{"compound": "rhombohedral ZnGeSiO5", "space_group": "R3m", "method": "ML-r2SCAN meta-GGA", "formation energy [eV/atom]": -2.12}